Estimated by a model fitted to DFT

ML-r²SCAN+rVV10 gives a BeF2(10-11)/SnO2(110) stack a W_sep of 1.33 J m-2.

ML-r²SCAN+rVV10 gives a B(01-12)/Sr2Si(100) stack a W_sep of 2.26 J m-2.

ML-r²SCAN+rVV10 predicts that a BaAg5(10-10)/ThRh3(100) stack has a W_sep of 2.68 J m-2.

ML-r²SCAN+rVV10 gives TiO2(001) (brookite structure) covered by CuAu(101) (remark: this method failed a lab check: a work of adhesion's change between two substrates) a W_sep of 0.81 J m-2.

ML-r²SCAN+rVV10 gives a TiB(001)/TaP(001) stack a W_sep of 4.31 J m-2.

ML-r²SCAN+rVV10 predicts that Pm-3m TiIr3(111) on P4/mcc NbTe4(111) has a W_sep of 2.66 J m-2.

ML-r²SCAN+rVV10 predicts that a PbS(111)/hexagonal ZnS(0001)A stack has a W_sep of 0.38 J m-2.

ML-r²SCAN+rVV10 predicts that Fddd TiSi2(001) on R-3m Sb2Te2Se(0001) (remark: this method failed a lab check: work of separation) has a W_sep of 0.74 J m-2.

ML-r²SCAN+rVV10 gives Fm-3m Cu(100) on Pm-3m K3OI(100) (remark: this method failed a lab check: work of separation) a W_sep of 1.09 J m-2.

ML-r²SCAN+rVV10 predicts that Pm-3m SrHg(100) on I4/mmm La2O2Te(101) (remark: this method failed a lab check: work of separation) has a W_sep of 0.77 J m-2.

ML-r²SCAN+rVV10 predicts that a rock-salt NbN(100)/PdHg(111) stack has a W_sep of 1.76 J m-2.

ML-r²SCAN+rVV10 gives P-6m2 TaN(10-10) on Imm2 Cu2SnTe3(010) a W_sep of 0.51 J m-2.